{"formula": "trigonal Ba-Mg-Ag compound Ba₃MgAg₄", "sg": "P3m1, trigonal", "xc": "ML-r2SCAN+rVV10", "lowest plasmon [eV]": 6}